Calculated results with some random noise added

Crystal  Space group  System  Method  Binding energy (positive if they attract) (Fermi level at the host's own trapped hole's level) [eV]
monoclinic hafnium dioxide  #14  complex of tin incorporated on the hafnium sublattice and tin incorporated on the hafnium sublattice  approximate HSE06 hybrid DFT  0.04